* monoclinic Mg3CdSe4 (magnesium cadmium selenide) (space group No. 5), migration of the Mg interstitial, ion charge: 2, path: the easiest: ML-r2SCAN+rVV10 on a learned potential's paths migration barrier 0.80 eV
* rhombohedral K4YNp3S8 (potassium yttrium neptunium sulfide) (space group No. 166): ML-r2SCAN+rVV10 bulk modulus 49.0 GPa
* cubic Rb2TeCl6 (100) with a cubic BaO (100) overlayer, coincidence cell 3: ML-r2SCAN+rVV10 with HSE06 band edges valence offset (film less substrate) 1.31 eV
* rhombohedral Lu3NbAlP3O16 (space group No. 146), Nb on the Al site: ML-r2SCAN with HSE06 band edges (remark: further charges may be stable) transition level above valence band (0/-1) 4.56 eV
* tetragonal Sr2BiO4 (strontium bismuth oxide) (space group No. 139): ML-r2SCAN meta-GGA plasma frequency 2.90 eV
* CdBeSe2 (space group P3m1), Al on Be's site: ML-r2SCAN+rVV10 with HSE06 band edges (remark: further charges may be stable) transition level above valence band (+1/0) 2.28 eV
* orthorhombic Sr2HfTe4 (strontium hafnium telluride) (space group No. 40): ML-r2SCAN+rVV10 hole mass 0.77 m_e
* (112)-oriented tetragonal YV7P2O23 surface (space group No. 88), from the bulk band edges: ML-r2SCAN+U ionization potential 7.39 eV
* amorphous Si56Sr37Mn7 oxynitride with 28% N: ML-r2SCAN meta-GGA (remark: a learned potential made the glass) estimated gap with tail states 2.95 eV
* orthorhombic CuSn2Ge21PdSe13 (space group No. 67): ML-r2SCAN+rVV10 plasma frequency 1.54 eV
* SrHfV2WO11 (space group Cc), at 300 K: ML-r2SCAN meta-GGA isotopically pure lattice thermal conductivity 1.08 W/(m K)
* ZrZn2In9Pd9 (space group P312): ML-r2SCAN meta-GGA bulk modulus 116 GPa